Machine-learning estimates, not calculations

tin dioxide (101) (rutile structure)–titanium (0001) interface / estimated r2SCAN+rVV10 (remark: this method failed a lab check: a work of adhesion's change between two substrates) / interfacial cleavage energy: 7.1 J m⁻²
titanium disilicide (001) [Fddd] deposited on magnesium diboride (0001) [P6/mmm] / estimated r2SCAN+rVV10 / work of separation (WoS): 4.4 J m⁻²
W(110) on BaO(110) (rock salt structure) / estimated r2SCAN+rVV10 (remark: this method failed a lab check: a work of adhesion's change between two substrates) / interfacial cleavage energy: 1.6 J m⁻²
P-3m1 SiTe2(10-10) on Fm-3m Cs2TeCl6(110) / estimated r2SCAN+rVV10 (remark: this method failed a lab check: work of separation) / work of separation (WoS): 0.2 J m⁻²
P63/mmc Re(10-10) on Pm-3m TiIr3(111) / estimated r2SCAN+rVV10 / work of separation (WoS): 5.3 J m⁻²
W(110) on ZnAl2O4(001) (spinel structure) / estimated r2SCAN+rVV10 (remark: this method failed a lab check: a work of adhesion's change between two substrates) / interfacial cleavage energy: 1.6 J m⁻²
gallium (100) [Cmce] deposited on cobalt disilicide (111) [Fm3̄m] / estimated r2SCAN+rVV10 / work of separation (WoS): 1.8 J m⁻²
Ti-terminated calcium titanate (010) (orthorhombic perovskite structure)–platinum (001) interface / estimated r2SCAN+rVV10 (remark: this method failed a lab check: a work of adhesion's change between two substrates) / interfacial cleavage energy: 1.4 J m⁻²